Estimates for ideal, clean interfaces

With estimated r2SCAN+rVV10, we obtain for Cu3Au(111) on NbN(110) (rock salt structure) (remark: this method has passed no lab check, and failed one on pairs that react) a work of separation W_sep of 2.85 J m⁻².
With estimated r2SCAN+rVV10, we obtain for C2 Ni5Ge3(100) on Fd-3m Pd13Te3(100) a work of separation W_sep of 3.4 J m⁻².
Calculations on trigonal BaMg2As2(0001) on a cubic GaP(111)B substrate with estimated r2SCAN+rVV10 yield a work of separation W_sep of 1.41 J m⁻².
Calculations on tetragonal CrO2(110) on a cubic Ti2C(100) substrate with estimated r2SCAN+rVV10 yield a work of separation W_sep of 6.51 J m⁻².
With estimated r2SCAN+rVV10, we obtain for hexagonal HfB2(11-20) on an orthorhombic Ba2PdF6(111) substrate (remark: this method failed a lab check: work of separation) a work of separation W_sep of 1.55 J m⁻².
Calculations on bcc Li(111) on a B2 TiTc(100) substrate with estimated r2SCAN+rVV10 yield a work of separation W_sep of 2.34 J m⁻².
With estimated r2SCAN+rVV10, we obtain for Ce(111) on a cubic perovskite-type SrMoO3(110) substrate (remark: this method has passed no lab check, and failed one on pairs that react) a work of separation W_sep of 2.89 J m⁻².
With estimated r2SCAN+rVV10, we obtain for α-Ga(111) on an orthorhombic NaAlF4(010) substrate (remark: this method failed a lab check: work of separation) a work of separation W_sep of 0.27 J m⁻².
With estimated r2SCAN+rVV10, we obtain for Al(111) on a scheelite-type LiYF4(101) substrate (remark: this method failed a lab check: a work of adhesion's change between two substrates) a work of separation W_sep of 0.39 J m⁻².
Calculations on Cmc21 MoP2(010) on Fm-3m Cu(110) with estimated r2SCAN+rVV10 yield a work of separation W_sep of 2.19 J m⁻².
With estimated r2SCAN+rVV10, we obtain for TiN(001) on a monoclinic tungsten trioxide-type WO3(010) substrate (remark: this method failed a lab check: a work of adhesion's change between two substrates) a work of separation W_sep of 1.24 J m⁻².
With estimated r2SCAN+rVV10, we obtain for pyrite-type CuS2(100) on a tetragonal CuAu(001) substrate a work of separation W_sep of 1.99 J m⁻².